Surrogate-model predictions

According to ML-estimated HSE06, In_C with a neighbouring V_C in the -2 charge state in 4H-SiC has a hopping barrier for long-range diffusion of 4.6 eV.
At the ML-HSE06 level, the F_O-Ni_i complex in rock-salt MgO shows an energy released by the reaction F_O(+1) + Ni_i(+2) → F_O–Ni_i(+3) of -0.95 eV.